Values estimated by a neural network for real and hypothetical materials

| crystal | symmetry | theory | remark | result |
|---|---|---|---|---|
| KZnF4 | C2/c | ML-r²SCAN shifted to the HSE06 gap | - | refractive index at 589 nm 2.27 |
| orthorhombic Ru₅MnTi₆ | No. 71 | ML-DFT (r2SCAN) | - | resistivity–mean free path product along the best axis 16.3 ×10⁻¹⁶ Ω m² |
| monoclinic Yb₅FeSe₁₂ | No. 12 | ML-r²SCAN+rVV10 | - | volume per atom 24.7 A^3/atom |
| AlN(0001)–PdSn₃ interface | - | ML-r²SCAN with HSE06 band edges | this method failed a lab check | Schottky barrier to the valence band 3.26 eV |